These notes report only estimates from a machine-learned model of what the named methods would give, not calculations or measurements. Some random noise has been added.

For the interface segregation energy of Nb at an interstitial site at the CaGe₂ (CaSi2 type)/Si (111) interface (remark: an idealized interface), surrogate r²SCAN yields -0.5 eV.
The value we adopt for the surrogate r²SCAN segregation energy (energy change on moving the dopant from inside the semiconductor to its most stable interface site) of interstitial W at the interface that Si (111) forms with Ta₅Si₃ (remark: an idealized interface) is -2.8 eV.
Based on surrogate r²SCAN, the interfacial dopant segregation energy for an extra Ru atom between lattice sites at the boundary between SiGe (001) and a film of ScGe (remark: an idealized interface) is estimated at -1.7 eV.
The surrogate r²SCAN value of the best-site segregation energy for the vanadium interstitial at the buried interface of Bi-covered Si (111) (remark: an idealized interface) is about -0.64 eV.
The entry for a single Cu interstitial at the plane of contact between Hf₅Ge₃ and Si (111) (remark: an idealized interface) records the surrogate r²SCAN dopant segregation energy (best interface site relative to the semiconductor interior, negative if the interface is preferred) as -1.7 eV.
Note on Se substituting for Si at the Si (111) face beneath a layer of NbNi₃ (relaxed from COD 1522733) (remark: an idealized interface): segregation energy (energy change on moving the dopant from inside the semiconductor to its most stable interface site) with surrogate r²SCAN is -1.78 eV.
The surrogate r²SCAN best-site segregation energy for a single Ag interstitial at the interface of Cr on Si (001) (remark: an idealized interface) is -1.43 eV.
Next is substitutional Te at the plane of contact between ZrNi₃ (relaxed from COD 1523228) and Ge (001) (remark: an idealized interface), where surrogate r²SCAN puts the interfacial dopant segregation energy at -2.13 eV.
For an interface between PtSi and SiGe (110) containing substitutional Zn on the Si site (remark: an idealized interface), the dopant segregation energy (best interface site relative to the semiconductor interior, negative if the interface is preferred) expected from surrogate r²SCAN is -1.2 eV.
